A machine-learned model estimated all of the following values to approximate the stated functional; they are not calculations or measurements. Some random noise has been added.

Entry for the Ni_i defect attached to a complex of one vacancy and three Zn on adjoining lattice sites in Ge: surrogate HSE06 incremental binding energy (separate cluster and interstitial minus the combined complex, all neutral) = 1.5 eV.
In this work, the relaxed film-substrate work of separation for Pd(001) on ZrO2(110) (polar orthorhombic hafnia structure) with Zr at 2.7 atoms per nm² where the two meet (remark: this method failed a lab check: a work of adhesion's change between two substrates) at the surrogate r2SCAN+rVV10 level is 2.06 J/m².
The surrogate r2SCAN value of the segregation energy for the Pt3Ga (relaxed from COD 1523390)/Si(001) interface with Sn on the Si sublattice (remark: an idealized interface) is 0.1 eV.
The short answer is that the surrogate HSE06 pair stabilization energy (energy saved by combining two neutral defects into a neutral complex) for one Bi atom in place of a host Ge atom adjacent to a single C atom replacing Ge in GeO2 (P42/mnm) is about 1.3 eV.
This section concerns a single Ti interstitial at the interface that Si(110) forms with V (remark: an idealized interface), whose best-site segregation energy (interface minus semiconductor interior) in surrogate r2SCAN is -2.1 eV.
Surrogate r2SCAN puts the segregation energy (best interface site versus semiconductor bulk, negative values favour pile-up) for an interface between TiAl2 (relaxed from COD 1528043) and Si(110) containing an interstitial vanadium atom (remark: an idealized interface) at -2.1 eV.
In this work, the interfacial segregation energy for O at an interstitial site placed at the Cu2As (relaxed from COD 1527863)-on-Si(001) interface (remark: an idealized interface) at the surrogate r2SCAN level is about -0.27 eV.
The surrogate HSE06 total binding energy for the vacancy-centred PBe3V cluster in silicon (remark: all defects neutral) is 6.8 eV.
Note on the complex formed when one Au atom in an interstitial position joins a monovacancy with three Zn substituted in its first shell in germanium: neutral-interstitial binding energy with surrogate HSE06 is 3.8 eV.
What does surrogate HSE06 give for the defect-pair binding energy of one Co atom in place of a host Si atom and Sb occupying one Si site on neighbouring sites in SiGe, ordered as zinc blende (the real alloy is random) (remark: all defects neutral)? about 1.4 eV.
What does surrogate HSE06 give for the complex binding energy (sum of the two neutral formation energies minus that of the neutral pair) of the first-neighbour pair formed by the Cu_i defect and the Pt-on-Ge substitution in SiGe, ordered as zinc blende (the real alloy is random)? 1.8 eV.
Surrogate HSE06 predicts the defect-pair binding energy (all species neutral, positive for attraction) for a pair of adjacent defects in CeO2 (Fm-3m) comprising a single W atom replacing Ce and Bi occupying one O site to be 1.2 eV.
Surrogate r2SCAN+rVV10 puts the relaxed work of separation (cost per unit area of detaching the film, with the impurity on the more favourable face) for the Pt(111)/A-type sesquioxide-type La2O3(0001) boundary decorated with 5.3 S atoms per square nanometre (remark: this method failed a lab check: a work of adhesion's change between two substrates) at 0.7 J/m².
Going by surrogate HSE06, the neutral complex binding energy for Nb at a site normally held by Ga adjacent to the Te_N substitutional defect in GaN should be -0.1 eV.
Property: binding energy (cost of moving the two defects far apart, all species neutral); system: one Ru atom in an interstitial position in the first coordination shell of interstitial Na in cubic BN; surrogate HSE06 value: 3.1 eV.
